Values estimated by a neural network for real and hypothetical materials (not first-principles results).

With ML-DFT-HSE06, we obtain for F_S in K₂Cu₂ZrS₄ (Pm-3m, #221) (remark: further charges may be stable) a transition level above valence band (0/-1) of 2.11 eV.
Calculations on In_Cu in La₃CuGeS₇ (P6₃, #173) with ML-r2SCAN with HSE06 band edges (remark: further charges may be stable) yield a transition level above valence band (0/-1) of 2.40 eV.
Calculations on K_Ba in BaAu₂SnS₄ (C222₁, #20) with ML-r2SCAN+rVV10 with HSE06 band edges (remark: further charges may be stable) yield a transition level above valence band (0/-1) of 0.01 eV.
With ML-r2SCAN with HSE06 band edges, we obtain for F on S's site in Ge3Ir2S3 (R-3) (remark: further charges may be stable) a transition level above valence band (0/-1) of 0.98 eV.